Surrogate-model predictions

Pm-3m CoAl(110) on Fm-3m NaCl(110) | estimated r2SCAN+rVV10 (remark: this method failed a lab check: work of separation) | work of separation: 0.58 J/m²
KNdTe2(10-14) [R-3m]/Ca2Sn(100) [Pnma] junction | estimated r2SCAN+rVV10 | work of separation: 0.77 J/m²
Ti3AlN(100) [Pm-3m]/NaBr(100) [Fm-3m] junction | estimated r2SCAN+rVV10 (remark: this method failed a lab check: work of separation) | work of separation: 0.74 J/m²
P21/m V2O5(001) on R-3m Bi2Se3(0001) | estimated r2SCAN+rVV10 | work of separation: 0.21 J/m²
BaNbO3(100) [Pm-3m]/C(0001) [P6_3/mmc] junction | estimated r2SCAN+rVV10 | work of separation: 0.96 J/m²
ZrRu(111) [Pm-3m]/CuAu3(100) [Pm-3m] junction | estimated r2SCAN+rVV10 | work of separation: 3.67 J/m²
AlP(100) [F-43m]/Y3GaO6(110) [Cmc2_1] junction | estimated r2SCAN+rVV10 | work of separation: 1.57 J/m²
TiC(100) [Fm-3m]/Mg(10-11) [P6_3/mmc] junction | estimated r2SCAN+rVV10 | work of separation: 2.14 J/m²
ThSe(100) [Fm-3m]/Th(110) [Fm-3m] junction | estimated r2SCAN+rVV10 | work of separation: 1.53 J/m²
Re(0001) [P6_3/mmc]/Cs2PtCl6(100) [Fm-3m] junction | estimated r2SCAN+rVV10 (remark: this method failed a lab check: work of separation) | work of separation: 0.41 J/m²
LaMg(110) [Pm-3m]/SrRuO3(100) [Pnma] junction | estimated r2SCAN+rVV10 | work of separation: 4.09 J/m²
Ag(001) on In2O3(110) (bixbyite structure) | estimated r2SCAN+rVV10 (remark: this method failed a lab check: a work of adhesion's change between two substrates) | work of separation: 1.27 J/m²
TiSe2(0001) [P-3m1]/Bi2Ru2O7(111) [Fd-3m] junction | estimated r2SCAN+rVV10 | work of separation: 0.92 J/m²
Th(110) [Fm-3m]/MoC(11-20) [P-6m2] junction | estimated r2SCAN+rVV10 | work of separation: 4.18 J/m²
BeTe(100) [F-43m]/NaLuS2(10-14) [R-3m] junction | estimated r2SCAN+rVV10 | work of separation: 0.92 J/m²
HfTe2(0001) [P-3m1]/SrZnO2(001) [Pnma] junction | estimated r2SCAN+rVV10 (remark: this method failed a lab check: work of separation) | work of separation: 0.53 J/m²